Machine-learning estimates, not calculations

1. cubic Cu (100)/cubic BaZrO3 (110) stack: surrogate r²SCAN+rVV10 (remark: this method failed a lab check: work of separation) work of interfacial separation 1.1 J m-2
2. orthorhombic Co2Si (101)/hexagonal Y5Ge3 (0001) stack: surrogate r²SCAN+rVV10 work of interfacial separation 3.1 J m-2
3. tetragonal Pt2Si (101)/tetragonal IrO2 (100) stack: surrogate r²SCAN+rVV10 work of interfacial separation 2 J m-2
4. cubic CuS2 (100)/cubic CuAu3 (100) stack: surrogate r²SCAN+rVV10 work of interfacial separation 1.6 J m-2